Machine-learning estimates for possibly hypothetical materials (not first-principles results):

hexagonal InMo2N2SnV2 (space group P63/mmc)
functional: ML-r2SCAN+rVV10, quasi-harmonic to first order
α_V/3 at 300 K (r2SCAN): 9.1 ×10⁻⁶ K⁻¹